Surrogate-model predictions

At the ML-predicted r2SCAN+rVV10 level, tetragonal Mo₂B(001)/orthorhombic ZrPtGe(101) shows a work of separation of 4.15 J m-2.
At the ML-predicted r2SCAN+rVV10 level, cubic ScSe(100)/cubic ZrIr₃(110) shows a work of separation of 3.55 J m-2.
At the ML-predicted r2SCAN+rVV10 level, the Pt(111)–olivine-type BeAl₂O₄(100) interface (remark: this method failed a lab check: a work of adhesion's change between two substrates) shows a work of separation of 1.54 J m-2.
At the ML-predicted r2SCAN+rVV10 level, the Sr(001)–Al₂O₃(100) (β-gallia type) interface (remark: this method failed a lab check: a work of adhesion's change between two substrates) shows a work of separation of 0.42 J m-2.
At the ML-predicted r2SCAN+rVV10 level, I4/mcm Zr2Ni(101) on P4/nbm BaAl2Te4(100) (remark: this method failed a lab check: work of separation) shows a work of separation of 1.9 J m-2.
According to ML-predicted r2SCAN+rVV10, hcp Lu(101̄1)/Td-WTe₂(001) has a work of separation of 1.96 J m-2.
At the ML-predicted r2SCAN+rVV10 level, orthorhombic Na₂PtO₂(010)/fluorite-type HgF₂(110) shows a work of separation of 1.71 J m-2.
At the ML-predicted r2SCAN+rVV10 level, hexagonal TaSi₂(0001)/trigonal Ag₂F(101̄0) shows a work of separation of 2.34 J m-2.
According to ML-predicted r2SCAN+rVV10, Pnma SrNbO3(010) on Pm-3m NbIr3(100) has a work of separation of 4.14 J m-2.
According to ML-predicted r2SCAN+rVV10, cubic Si(111)/trigonal BaMg₂As₂(0001) has a work of separation of 1.41 J m-2.
According to ML-predicted r2SCAN+rVV10, the Cu₃Au(111)–rock salt-type BaO(110) interface (remark: this method failed a lab check: a work of adhesion's change between two substrates) has a work of separation of 1.13 J m-2.
According to ML-predicted r2SCAN+rVV10, L10 MnPt(110)/fcc Rh(100) has a work of separation of 4.55 J m-2.
At the ML-predicted r2SCAN+rVV10 level, MAX-phase Ti₂GaN(0001)/cubic YPt₃(111) shows a work of separation of 5.38 J m-2.
At the ML-predicted r2SCAN+rVV10 level, tetragonal TiAl(001)/hexagonal TiB₂(101̄1) shows a work of separation of 4.97 J m-2.
At the ML-predicted r2SCAN+rVV10 level, WC-type MoP(101̄0)/cubic LaCd(111) shows a work of separation of 2.76 J m-2.
According to ML-predicted r2SCAN+rVV10, F-43m GaN(110) on Immm Sr2PdO3(001) has a work of separation of 0.94 J m-2.